ML-r2SCAN+rVV10 predicts that amorphous Nb64Hf18La9Zr9 oxide (remark: a learned potential made the glass) has a density of 5.4 g/cm³.
ML-DFT-r2SCAN gives K3Lu(AsO4)2 in P63mc (at T = 300 K) an isotopically pure lattice thermal conductivity of 0.9 W/(m K).